The numbers that follow are not calculations or measurements: all are machine-learned estimates of what the specified method would give. Some random noise has been added.

Entry for an interstitial Mo atom placed at the Ti5Sn3-on-Si (111) interface (remark: an idealized interface): ML-predicted r²SCAN segregation energy (dopant energy at the best interface site minus that inside the semiconductor) = about -3.3 eV.
According to ML-predicted r²SCAN, the solute segregation energy (energy with the dopant at its preferred interface site less that with it in the semiconductor) for the Ni interstitial at the buried interface of Au (fcc)-covered Si (110) (remark: an idealized interface) equals about -0.8 eV.
In the case of the Nb_i defect at the interface between a-La2O3 and Si (001) (remark: an idealized interface; a learned potential made the glass), the interfacial dopant segregation energy from ML-predicted r²SCAN is 0.09 eV.
Within the ML-predicted r²SCAN approximation, the minimum segregation energy (interface minus semiconductor interior, at the most favourable site) for substitutional As on the Si site placed at the TiAl (L10)-on-SiGe (110) interface (remark: an idealized interface) takes the value -0.9 eV.
For the a-Zr0.7La0.3O1.85/Si (001) interface with an extra Na atom between lattice sites (remark: an idealized interface; a learned potential made the glass), ML-predicted r²SCAN gives the interface segregation energy (referenced to the dopant inside the semiconductor, negative if the best interface site attracts it) as -2.70 eV.
Next is As substituting for Si at the buried interface of Re2P-covered Si (001) (remark: an idealized interface), where ML-predicted r²SCAN puts the bulk-to-interface transfer energy (dopant energy at the best interface site minus that in the semiconductor) at about -0.6 eV.
